{"formula": "Hf2Ti2H", "sg": "Cmce", "xc": "ML-DFT-PBEsol", "energy of formation [eV/atom]": -0.15}
{"formula": "Y2CuHfO6", "sg": "Pc", "xc": "ML-DFT-r2SCAN", "energy of formation [eV/atom]": -3.20}
{"formula": "Sc8Ti3In3N9", "sg": "P4/nmm", "xc": "ML-r2SCAN+rVV10", "energy of formation [eV/atom]": -1.81}
{"formula": "CrTiPt6", "sg": "P4/mmm", "xc": "ML-DFT-r2SCAN", "energy of formation [eV/atom]": -0.64}